| crystal | symmetry | functional | result |
|---|---|---|---|
| RbAgCS3 | C2/m, No. 12 | ML-r2SCAN+rVV10 | crystal binding energy relative to isolated atoms 3.87 eV/atom |
| PbClF(001)/B6As(10-11) junction | - | ML-r2SCAN+rVV10 | interface dipole -0.69 eV |